CoTiO<sub>3</sub> [R-3c, No. 167] was studied in ML-r²SCAN+U, where its conduction-band effective mass equals 1.7 m_0. MnTiF<sub>6</sub> [R-3, No. 148] was studied in ML-r²SCAN+U, where its conduction-band effective mass equals 25 m_0. Cs<sub>9</sub>Nb<sub>3</sub>Se<sub>4</sub>S<sub>8</sub> [Pmm2, No. 25] was studied in ML-r²SCAN+rVV10, where its conduction-band effective mass equals 2.7 m_0. Within ML-r²SCAN+rVV10, Ag<sub>2</sub>NaYCl<sub>6</sub> [P2<sub>1</sub>/c, No. 14] is found to have a conduction-band effective mass of 0.5 m_0. BaCa<sub>6</sub>Ti<sub>6</sub>V<sub>4</sub>Cu<sub>2</sub>O<sub>30</sub> [P-1, No. 2] was studied in ML-r²SCAN, where its conduction-band effective mass equals 1.9 m_0. Se<sub>9</sub>S [P3<sub>1</sub>21, No. 152] was studied in ML-r²SCAN+rVV10, where its conduction-band effective mass equals 0.6 m_0. Within ML-r²SCAN+rVV10, As<sub>2</sub>O<sub>2</sub>Cl<sub>6</sub> [P2<sub>1</sub>/c, No. 14] is found to have a conduction-band effective mass of 1.3 m_0. Within ML-r²SCAN+rVV10, Ge<sub>8</sub>H<sub>6</sub>Br<sub>2</sub>CuN<sub>2</sub> [C2/m, No. 12] is found to have a conduction-band effective mass of 0.6 m_0. Cu2OCl2 [Fddd] was studied in ML-HSE, where its conduction-band effective mass equals 8 m_0. NiScON [P4/mmm, No. 123] was studied in ML-r²SCAN, where its conduction-band effective mass equals 0.8 m_0. Within ML-r²SCAN+rVV10, Cs<sub>2</sub>SnGe<sub>3</sub>Se<sub>2</sub>S<sub>5</sub> [P4/nmm, No. 129] is found to have a conduction-band effective mass of 0.6 m_0. Within ML-r²SCAN+rVV10, without spin-orbit coupling, over all directions, Zn2CdSe3 [Cc] is found to have a conduction-band effective mass of 0.12 m_0.